Machine-learning estimates, not calculations

monoclinic HfO2 (P21/c, monoclinic), Ca_Hf-Co_i pair | estimated DFT-HSE06 | association energy for Ca_Hf^-2 + Co_i^+3 → (Ca_Hf–Co_i)^+1 (> 0 is attractive) 2.08 eV